Crystal; Symmetry; Functional; Predicted band gap [eV]
C3H10N2SeZn; P-1; ML-HSE06; 4.45